These calculated values have been blurred a little, so none is exact

{"compound": "α-quartz SiO2", "system": "S_O–V_O complex in the +2 charge state", "method": "approximate r2SCAN", "remark": "r2SCAN's barrier changed by +0.54 eV from the smaller supercell to the larger, so it may not be converged in the cell's size; The r2SCAN search in 72 sites also met a path whose top is at only about 2.7 eV; The lowest form's or the saddle's largest moves, in the smaller cell and then in HSE06, add up to over 0.8 Å, so HSE06's value is less sure", "long-range migration barrier (in all three dimensions) [eV]": 3.95}
{"compound": "polar orthorhombic HfO2", "space_group": "Pca21", "system": "Ti at a site normally held by Hf in the first coordination shell of F occupying one O site", "method": "approximate HSE06", "stabilization energy of the pair in F_O(+1) + Ti_Hf(-1) → F_O–Ti_Hf(0) [eV]": 0.76}
{"compound": "β-Si3N4", "system": "nearest-neighbour configuration of Hf on the Si sublattice and a single C atom replacing N", "method": "approximate HSE06", "binding energy (positive if they attract) (between neutral defects) [eV]": -0.31}